Crystal & Symmetry & Theory & Minimum reflectance of the dip [%] \\
\hline
NiYPO & P4/nmm, tetragonal & ML-r²SCAN & 22.6 \\
Cu3Ag2Ga3 & Cmcm & ML-r²SCAN & 64.6 \\
AlAuC & R$\bar{3}$m, rhombohedral & ML-r²SCAN+rVV10 & 34.6 \\
Zn$_4$AuPd$_5$ & P4/mmm, tetragonal & ML-r²SCAN & 46.6 \\
Ag$_3$Zn$_2$CaSe$_6$ & P2/c, monoclinic & ML-r²SCAN & 15.6 \\
Cr4InAsC2 & P-6m2 & ML-r²SCAN & 43.9 \\
Y$_7$CrGeB$_2$W$_3$ & P$\bar{4}$2m, tetragonal & ML-r²SCAN & 43.7 \\
Sn$_2$NiGa$_9$MgCa$_8$ & Amm2, orthorhombic & ML-r²SCAN & 51.9 \\
GaCuYCa & Amm2, orthorhombic & ML-r²SCAN & 42.2 \\
Cr2Ni2Si & Immm & ML-r²SCAN & 49.6 \\
SnAg$_4$Ba$_2$Ge$_3$ & P$\bar{4}$m2, tetragonal & ML-r²SCAN & 32.4 \\
Al$_2$TaSc & P4/mmm, tetragonal & ML-r²SCAN & 46.2 \\
Ru$_5$FeVNb$_6$Sc & P4mm, tetragonal & ML-r²SCAN & 56.4 \\
Y4V3Ge & P4/mmm & ML-r²SCAN & 43.5 \\
Ca6Zn4Pd5Au3 & P2 & ML-r²SCAN & 46.3 \\
PtZn$_3$TiTa$_3$ & P$\bar{6}$m2, hexagonal & ML-r²SCAN & 49.1 \\
InNi$_4$Nb & F$\bar{4}$3m, cubic & ML-r²SCAN & 54.9 \\
Ru$_4$Ir$_2$Sn$_4$AlCa$_2$Ba$_2$ & P$\bar{3}$m1, trigonal & ML-r²SCAN & 38.7 \\
CeCoGa & C2/m & ML-r²SCAN & 47.1 \\
CaY3Al6Ga2Cu6Pt2 & P4/nmm & ML-r²SCAN & 40.0 \\
BiTi$_4$Ta$_3$SeS$_8$ & P2/m, monoclinic & ML-r²SCAN & 34.3 \\
CuSnTe2 & R-3m & ML-r²SCAN+rVV10 & 48.2 \\
HfSrSb$_2$ & R$\bar{3}$m, rhombohedral & ML-r²SCAN+rVV10 & 29.7 \\
PdTi$_7$Ta$_4$S$_{22}$ & Pnma, orthorhombic & ML-r²SCAN & 25.6 \\
PtNiBaGe$_2$ & I$\bar{4}$m2, tetragonal & ML-r²SCAN & 35.4 \\
GaZn$_2$Mn$_3$ & Cmmm, orthorhombic & ML-r²SCAN & 44.3 \\
Bi$_3$Rh$_4$CaSn$_2$ & P$\bar{4}$m2, tetragonal & ML-r²SCAN & 43.4 \\
La2ZnGa7 & P-4m2 & ML-r²SCAN & 59.4 \\
Mo4PtC2Bi & P-6m2 & ML-r²SCAN & 51.3 \\
Ir$_6$Co$_2$Al$_9$Hf$_3$ & P4/mmm, tetragonal & ML-r²SCAN & 43.0 \\
Pd$_6$Mo$_2$Ni$_2$Mg$_3$ & R3m, rhombohedral & ML-r²SCAN & 57.0 \\
Co$_5$Ni$_3$ & P4/mmm, tetragonal & ML-r²SCAN & 59.8 \\